Predictions of a model fitted to DFT for known or invented materials.

We ran ML-r²SCAN+rVV10 on Bi7LaS12 (P21/m) and found that its ΔE_f is -0.70 eV atom⁻¹. When AgMoO8S2 (R3) is calculated with ML-r²SCAN+U, the ΔE_f is -1.49 eV atom⁻¹.